* Sr3La5Tm3Si2Ag6 (P-1): ML-r²SCAN unscreened plasma energy of free electrons 1.70 eV
* AgLa₃Zn₃ (Imm2): ML-r²SCAN unscreened plasma energy of free electrons 2.84 eV
* In₂Sb₄SnZn (P-42c): ML-r2SCAN+rVV10 unscreened plasma energy of free electrons 1.47 eV
* Br₃Cr₂Ir₉Pb₂ (Pbcm): ML-r²SCAN unscreened plasma energy of free electrons 2.16 eV
* MnAuIn2 (P4/mmm): ML-r²SCAN unscreened plasma energy of free electrons 6.75 eV
* NiP₂RhY (P4/nmm): ML-r²SCAN unscreened plasma energy of free electrons 3.41 eV
* Ga₂SiSnSr (P3m1): ML-r²SCAN unscreened plasma energy of free electrons 2.75 eV
* Ag₂Ni₃Sb₂ (C2/m): ML-r²SCAN unscreened plasma energy of free electrons 4.71 eV
* Pt2RuMg (Fm-3m): ML-r²SCAN unscreened plasma energy of free electrons 5.43 eV
* Np2FeSe (Cmcm): ML-r²SCAN unscreened plasma energy of free electrons 2.23 eV
* AgAu₂P₈PdSn₁₀ (Cmc2₁): ML-r²SCAN unscreened plasma energy of free electrons 2.37 eV
* Au₃Fe₅Ru₃Si₃Ta₄ (P-4): ML-r²SCAN unscreened plasma energy of free electrons 2.10 eV
* Ac₂AgNTi (P4/mmm): ML-r²SCAN unscreened plasma energy of free electrons 2.87 eV
* B₄BaCr₄ (P4₂/n): ML-r²SCAN unscreened plasma energy of free electrons 1.52 eV
* Bi₂RhSr (Cmcm): ML-r2SCAN+rVV10 unscreened plasma energy of free electrons 3.48 eV
* Ru₂Ta₃W (Cmmm): ML-r²SCAN unscreened plasma energy of free electrons 3.90 eV
* Al₄Ge₅ (I4/mmm): ML-r²SCAN unscreened plasma energy of free electrons 6.33 eV
* Rh₂SbY₅ (I4/mcm): ML-r²SCAN unscreened plasma energy of free electrons 2.18 eV
* La6InNi22Au4 (Cmcm): ML-r²SCAN unscreened plasma energy of free electrons 2.38 eV
* Ca₂GaN₃Ni₄ (P-4m2): ML-r²SCAN unscreened plasma energy of free electrons 3.50 eV
* GaPt₄Sb (P4/mmm): ML-r²SCAN unscreened plasma energy of free electrons 7.08 eV
* B₁₂BaSc (P4/mmm): ML-r²SCAN unscreened plasma energy of free electrons 2.98 eV
* SrGa (Pm-3m): ML-r²SCAN unscreened plasma energy of free electrons 5.67 eV
* AlGePt₆ (P-31m): ML-r²SCAN unscreened plasma energy of free electrons 3.34 eV
* GaInPd₄Sb₈ (R-3): ML-r2SCAN+rVV10 unscreened plasma energy of free electrons 3.30 eV
* Ga₂MgRu₂ (P4/mbm): ML-r²SCAN unscreened plasma energy of free electrons 2.25 eV
* CrIr₈Te₃ (P6₃/mmc): ML-r²SCAN unscreened plasma energy of free electrons 3.22 eV
* CaHfPt2Sn2 (P63/mmc): ML-r²SCAN unscreened plasma energy of free electrons 4.44 eV
* Ca₂GePd (Immm): ML-r²SCAN unscreened plasma energy of free electrons 3.60 eV
* AgTe₂Zn (I-42d): ML-r²SCAN unscreened plasma energy of free electrons 3.57 eV
* Pd3CuZn (C2/c): ML-r²SCAN unscreened plasma energy of free electrons 5.63 eV
* Y2Rh4Si3 (Pna21): ML-r²SCAN unscreened plasma energy of free electrons 2.12 eV